HfO2(001) (tetragonal zirconia type)/Pd(001) interface by ML-r2SCAN+rVV10 (remark: this method failed a lab check) → work of separation 1.31 J/m²
tetragonal ZnGa2Te4 (zinc gallium telluride) [I-4] by ML-r2SCAN+rVV10 → bulk modulus 36.8 GPa
LaH2 contact on diamond(111) by ML-r2SCAN with HSE06 band edges (remark: this method failed a lab check) → electron barrier 4.10 eV
orthorhombic CaTaB4 [Immm] by ML-DFT (r2SCAN) → bulk modulus 203 GPa
In0.8125Ga0.1875As/In0.375Ga0.625As on InP(110) by ML-HSE06 + spin-orbit coupling (remark: this method failed a lab check) → electron barrier from the first layer into the second 0.03 eV
trigonal BaCu2GeS4 [P3_121] by ML-DFT (r2SCAN) → electron effective mass 0.31 m_e
crystalline MoScN2 on amorphous HfSiO4 by ML-DFT (r2SCAN) (remark: a learned potential made the glass; this method failed a lab check) → effective work function 3.90 eV
cubic Ti2ReAl [Fm-3m] by ML-DFT (r2SCAN) → mean linear thermal expansion at 300 K 6.9 ppm/K
monoclinic Mg2Zn2SeS2O [C2] by ML-hybrid DFT (HSE06) → estimated band gap 3.29 eV
rhombohedral Ca2Ni15Ag2 [R-3m] by ML-DFT (PBEsol) → resistivity at 300 K 12.8 μΩ cm
Pd3Sn contact on c-BN(110) by ML-DFT (r2SCAN) → interface energy 3.91 J/m²
CaZnS2 [R3m] by ML-HSE06+D3 → estimated band gap 2.96 eV